Estimates, from a fitted model

For each compound: ML-estimated mean atomic volume [Å³]; ML-estimated bulk modulus K [gigapascals]
LiEu3SbO6 14.33 100
Y5Ge2Sb 25.7 70
Na7RuBrC8O2 16.64 33
AgTaZnO4 12.73 120
tetragonal NaCdSb (P4/nmm) 27.0 30
TeBr 33.5 16
LiCrSe2 18.20 52
In4PbS7 22.6 49
Sc6CoTe10O30 14.79 43
CaO2Rh2 12.68 150
Sr1.9Ba0.1BN2Cl 20.0 55
CsTaB2S6 23.2 22
monoclinic CaSn(VO4)2 (C2/m) 13.63 75
BaCrH2S5 20.1 27
N3H2Se 12.82 10
RbTaH2Se2 22.0 18
Ni3Sb5Pd6 16.54 130
orthorhombic BaNi3Pb6 (Cmcm) 23.8 58
NaCaS4O8 14.93 30
KLiF2 13.68 42
Ba2TbTaCe0.0153Sm0.0027O6.04 15.29 150
NaEuSbSe3 (P21/c) 27.7 30
Pr3V29As4B10 13.03 180
orthorhombic Yb0.06Ho0.94CoO3 (Pnma) 10.24 210
NaPr2IrN6 13.30 120
ZrH6C4Se2Cl4 17.01 10
Eu0.97Cd0.03S 26.5 60
CaCoGe4O10 12.09 120
Tb4C2I5 29.3 30
GdCu3Br7 27.4 21
Nd7Cl9O6 19.65 73
AgBiWSO8 13.46 67